compound, symmetry, functional, CBM effective mass [m0]
Cu4Te5O12F4, P4/n, ML-DFT-r2SCAN, 23